Machine-learning estimates, not calculations

cubic RuS2(100)/tetragonal BiOBr(001) by surrogate r2SCAN+rVV10 → work of separation W_sep 0.73 J m-2
Ce(001) deposited on ζ-Fe2N-structured V2C(111) by surrogate r2SCAN+rVV10 (remark: this method has passed no lab check, and failed one on pairs that react) → work of separation W_sep 3.2 J m-2
F-43m LiZnN(100) on P-421m BaS3(001) by surrogate r2SCAN+rVV10 → work of separation W_sep 1.04 J m-2
I41/a HfGeO4(001) on Fm-3m LiCl(100) by surrogate r2SCAN+rVV10 → work of separation W_sep 1.04 J m-2
hexagonal Co(10-10)/cubic Au(111) by surrogate r2SCAN+rVV10 → work of separation W_sep 3.11 J m-2
orthorhombic BiTi8O7(010)/monoclinic Te2O5(100) by surrogate r2SCAN+rVV10 (remark: this method failed a lab check: work of separation) → work of separation W_sep 3.03 J m-2
tetragonal MgGeP2(101)/tetragonal AgGaS2(101) by surrogate r2SCAN+rVV10 → work of separation W_sep 1.13 J m-2
Zn(0001) deposited on antifluorite-structured Li2O(111) by surrogate r2SCAN+rVV10 (remark: this method failed a lab check: a work of adhesion's change between two substrates) → work of separation W_sep 0.48 J m-2
rhombohedral InSe(0001)/monoclinic LaNbO4(22-1) by surrogate r2SCAN+rVV10 → work of separation W_sep 0.41 J m-2
cubic Co2FeAl(111)/cubic ZrC(100) by surrogate r2SCAN+rVV10 → work of separation W_sep 3.49 J m-2
hexagonal TaB2(10-11)/hexagonal ScAl3C3(0001) by surrogate r2SCAN+rVV10 (remark: this method failed a lab check: work of separation) → work of separation W_sep 1.6 J m-2
Fm-3m Pt(111) on Fm-3m NaH(100) by surrogate r2SCAN+rVV10 (remark: this method failed a lab check: work of separation) → work of separation W_sep 1.78 J m-2
cubic Au(111)/tetragonal ThOTe(001) by surrogate r2SCAN+rVV10 (remark: this method failed a lab check: work of separation) → work of separation W_sep 0.67 J m-2
I41/a CaWO4(112) on I41/a CaZnF4(112) by surrogate r2SCAN+rVV10 → work of separation W_sep 1.27 J m-2
orthorhombic NiSb2(101)/cubic ZrW2(111) by surrogate r2SCAN+rVV10 → work of separation W_sep 3.2 J m-2
tetragonal NbAs(101)/hexagonal BaAg5(0001) by surrogate r2SCAN+rVV10 → work of separation W_sep 1.81 J m-2
cubic SrO(100)/cubic NbRuSb(110) by surrogate r2SCAN+rVV10 → work of separation W_sep 1.13 J m-2
cubic Cu3TaSe4(110)/rhombohedral SrCN2(01-12) by surrogate r2SCAN+rVV10 → work of separation W_sep 0.73 J m-2
tetragonal PdHg(101)/hexagonal YCu5(10-10) by surrogate r2SCAN+rVV10 → work of separation W_sep 2.67 J m-2
cubic ZrMo2(100)/orthorhombic Sb2S3(100) by surrogate r2SCAN+rVV10 (remark: this method failed a lab check: work of separation) → work of separation W_sep 3.49 J m-2
tetragonal CoGa3(100)/cubic Pt(111) by surrogate r2SCAN+rVV10 → work of separation W_sep 3.77 J m-2
trigonal Sc2C(0001)/orthorhombic Si2N2O(010) by surrogate r2SCAN+rVV10 (remark: this method failed a lab check: work of separation) → work of separation W_sep 3.12 J m-2
cubic YPd3(111)/rhombohedral NaBiO3(0001) by surrogate r2SCAN+rVV10 (remark: this method failed a lab check: work of separation) → work of separation W_sep 2.81 J m-2
monoclinic MgGeO3(110)/orthorhombic SrIn2O4(101) by surrogate r2SCAN+rVV10 → work of separation W_sep 0.89 J m-2
tetragonal NbGa3(112)/cubic CoSi2(110) by surrogate r2SCAN+rVV10 → work of separation W_sep 2.81 J m-2
hexagonal AuSn(10-11)/hexagonal Re(10-10) by surrogate r2SCAN+rVV10 → work of separation W_sep 2.82 J m-2
monoclinic HfTe3(001)/tetragonal AgInS2(110) by surrogate r2SCAN+rVV10 (remark: this method failed a lab check: work of separation) → work of separation W_sep 0.27 J m-2
I4/mcm Mo5Si3(100) on Pm-3m BaMoO3(110) by surrogate r2SCAN+rVV10 → work of separation W_sep 2.13 J m-2
hexagonal MoP(0001)/tetragonal CoGa3(111) by surrogate r2SCAN+rVV10 → work of separation W_sep 4.2 J m-2
cubic Ca(100)/tetragonal HfO2(001) by surrogate r2SCAN+rVV10 (remark: this method failed a lab check: work of separation) → work of separation W_sep 1.36 J m-2
cubic IrAs3(100)/rhombohedral CuRhO2(01-12) by surrogate r2SCAN+rVV10 → work of separation W_sep 1.79 J m-2
cubic HoTl(111)/trigonal HfSe2(0001) by surrogate r2SCAN+rVV10 (remark: this method failed a lab check: work of separation) → work of separation W_sep 1.23 J m-2